Sn2CuLa6 (space group P-62m, no. 189) by ML-r2SCAN meta-GGA => G 19 GPa